Machine-learning estimates, not calculations

When C(001) (diamond structure) with a Zr(0001) overlayer is calculated with ML-estimated r²SCAN+rVV10 (remark: this method failed its lab check), the work of interfacial separation per unit area is 4.46 J m-2. We ran ML-estimated r²SCAN+rVV10 on Pbcn Rh2O3(100) on Cmc21 Bi2GeO5(100) and found that its interface separation energy is 2.11 J m-2. We ran ML-estimated r²SCAN+rVV10 on rhombohedral perovskite CsGeI3(11-20) on an orthorhombic OsP2(101) substrate and found that its interface separation energy is 0.49 J m-2. When P4/mbm YB4(001) on P4/mmm CoPt(001) is calculated with ML-estimated r²SCAN+rVV10, the interface separation energy is 5.16 J m-2. We ran ML-estimated r²SCAN+rVV10 on body-centered cubic Nb(110) on a CaF2-type NiSi2(111) substrate and found that its interface separation energy is 3.7 J m-2. We ran ML-estimated r²SCAN+rVV10 on C49 HfGe2(010) on a hexagonal Sr(10-10) substrate and found that its interface separation energy is 2.15 J m-2. We ran ML-estimated r²SCAN+rVV10 on cubic Pd3Sn(110) on a cubic SrN2O6(110) substrate (remark: this method failed a lab check: work of separation) and found that its interface separation energy is 0.57 J m-2. When cubic FeCo(110) on a tetragonal NbPd3(112) substrate is calculated with ML-estimated r²SCAN+rVV10, the interface separation energy is 4.19 J m-2. We ran ML-estimated r²SCAN+rVV10 on C49 HfGe2(010) on a rhombohedral NaTlO2(10-14) substrate (remark: this method failed a lab check: work of separation) and found that its interface separation energy is 3.03 J m-2. When tetragonal TiH2(101) on a hexagonal GaN(10-10) substrate is calculated with ML-estimated r²SCAN+rVV10 (remark: this method failed a lab check: work of separation), the interface separation energy is 2.53 J m-2. We ran ML-estimated r²SCAN+rVV10 on cubic CoSi(100) on a tetragonal ZnGa2Te4(100) substrate (remark: this method failed a lab check: work of separation) and found that its interface separation energy is 0.96 J m-2. We ran ML-estimated r²SCAN+rVV10 on D0a Cu3Al(001) on a hexagonal Pm(0001) substrate and found that its interface separation energy is 2.83 J m-2. We ran ML-estimated r²SCAN+rVV10 on Pnma Sr2Si(010) on Pnma BaCu2Se2(001) and found that its interface separation energy is 2.29 J m-2. We ran ML-estimated r²SCAN+rVV10 on orthorhombic Si2N2O(100) on a trigonal SrMg2Bi2(0001) substrate and found that its interface separation energy is 1.77 J m-2. When Pnma CoB(210) on P-4m2 AlGaAs2(001) [zincblende (100)] is calculated with ML-estimated r²SCAN+rVV10 (remark: this method failed a lab check: work of separation), the interface separation energy is 1.74 J m-2. We ran ML-estimated r²SCAN+rVV10 on hexagonal AlB2(10-12) on an orthorhombic Cs2P3(001) substrate (remark: this method failed a lab check: work of separation) and found that its interface separation energy is 0.37 J m-2. When orthorhombic Pd2B(110) on a hexagonal Tb(0001) substrate is calculated with ML-estimated r²SCAN+rVV10, the interface separation energy is 3.67 J m-2. We ran ML-estimated r²SCAN+rVV10 on oP10-CrB4(101) on a WC-type ZrTe(10-10) substrate and found that its interface separation energy is 1.29 J m-2. When V(110) on W5Si3(101) (W5Si3 structure) is calculated with ML-estimated r²SCAN+rVV10 (remark: this method has passed no lab check, and failed one on pairs that react), the work of interfacial separation per unit area is 5.06 J m-2. When orthorhombic Ta5B6(010) on an α-Ga(001) substrate is calculated with ML-estimated r²SCAN+rVV10, the interface separation energy is 2.67 J m-2. When orthorhombic PdSi(101) on a cubic ZrRu(111) substrate is calculated with ML-estimated r²SCAN+rVV10, the interface separation energy is 4.07 J m-2. When Pnma CaSnO3(010) on F-43m ZnSe(100) is calculated with ML-estimated r²SCAN+rVV10, the interface separation energy is 1.25 J m-2. We ran ML-estimated r²SCAN+rVV10 on hexagonal ScB2(0001) on an orthorhombic V2MoO8(010) substrate (remark: this method failed a lab check: work of separation) and found that its interface separation energy is 4.97 J m-2. When Fm-3m Ir(111) on Pnma YFeO3(110) is calculated with ML-estimated r²SCAN+rVV10 (remark: this method failed a lab check: work of separation), the interface separation energy is 1.81 J m-2.